Approximate values from a learned model:

Formula	Space group	Method	Young's modulus [GPa]
VGa3C3	P63/mmc	ML-r²SCAN	282
La5Mo5W6Se4	P-6m2	ML-r2SCAN+rVV10	133